Surrogate-model predictions

cubic PbSe(110) grown on rhombohedral RbNdSe2(10-14) was studied in estimated r2SCAN+rVV10, where its work of separation equals 0.49 J/m².

Within estimated r2SCAN+rVV10, cubic Cu3Au(100) grown on hexagonal Nb4AlC3(0001) is found to have a work of separation of 4.33 J/m².

Heusler Co2MnSn(100) grown on CsCl-type ThTe(110) was studied in estimated r2SCAN+rVV10, where its work of separation equals 3.07 J/m².

Within estimated r2SCAN+rVV10, rock-salt InTe(100) grown on matlockite-type PbBrF(001) (remark: this method failed a lab check: work of separation) is found to have a work of separation of 0.39 J/m².

Within estimated r2SCAN+rVV10, P4/mbm Mo3B2(201) on Fm-3m ZrO2(110) (remark: this method failed a lab check: work of separation) is found to have a work of separation of 2.1 J/m².

Within estimated r2SCAN+rVV10, fcc Pt(100) grown on trigonal Ta2C(01-11) is found to have a work of separation of 5.18 J/m².

Within estimated r2SCAN+rVV10, hcp Os(10-10) grown on tetragonal TaO2(101) is found to have a work of separation of 3.56 J/m².

rhombohedral CuRhO2(01-12) grown on tetragonal HgCdTe2(100) [zincblende (110)] was studied in estimated r2SCAN+rVV10, where its work of separation equals 0.84 J/m².